Machine-learning estimates for materials that may not exist (not first-principles results).

1. yttrium niobate in I4$_{1}$/amd, zirconium-for-yttrium substitution: ML-r2SCAN with HSE06 band edges (remark: further charges may be stable) transition level above valence band (+1/0) 4.62 eV